Estimated by a model fitted to DFT

Formula & Functional & Remark & Ideal work of separation (W$_{sep}$) [J/m²] \\
\hline
Im-3m Cs(111) on R-3m Sb2Te3(0001) & surrogate r2SCAN+rVV10 & this method failed a lab check: work of separation & 0.66 \\